{"compound": "InSbSe", "space_group": "Pnma, no. 62", "method": "ML-r²SCAN+rVV10 and r²SCAN", "strongest IR peak position [cm^-1]": 160}